At the ML-r2SCAN meta-GGA level, Co$_{3}$TiB (P4/mbm) shows an elastic shear modulus of 125 GPa.

At the ML-r2SCAN meta-GGA level, ZrScYO$_{5}$ (P2$_{1}$/c) shows an elastic shear modulus of 69 GPa.

According to ML-r2SCAN meta-GGA, SnAl$_{2}$Mg$_{8}$ (C2/m) has an elastic shear modulus of 20.7 GPa.

At the ML-r2SCAN meta-GGA level, Mg$_{2}$BaGeO$_{5}$ (P$\bar{4}$) shows an elastic shear modulus of 37.1 GPa.

According to ML-r2SCAN meta-GGA, MgGe$_{2}$O$_{5}$ (Pnma) has an elastic shear modulus of 41.0 GPa.

According to ML-r2SCAN meta-GGA, PdCuY$_{2}$ (Pmc2$_{1}$) has an elastic shear modulus of 23.1 GPa.

According to ML-r2SCAN meta-GGA, Ti$_{2}$NbSe$_{4}$ (C2/m) has an elastic shear modulus of 50 GPa.

According to ML-r2SCAN meta-GGA, GaZn$_{2}$Ag$_{8}$ (C2/m) has an elastic shear modulus of 24.9 GPa.

At the ML-r2SCAN meta-GGA level, Si4Sn2Ge2PbO18 (P21) shows an elastic shear modulus of 81 GPa.

At the ML-r2SCAN meta-GGA level, Ga$_{2}$Ni$_{5}$Pd (I4/mmm) shows an elastic shear modulus of 82 GPa.

According to ML-r2SCAN meta-GGA, ReTi$_{9}$ (P$\bar{1}$) has an elastic shear modulus of 48.5 GPa.

According to ML-r2SCAN meta-GGA, Tc$_{2}$Dy$_{2}$O$_{7}$ (P2/c) has an elastic shear modulus of 93 GPa.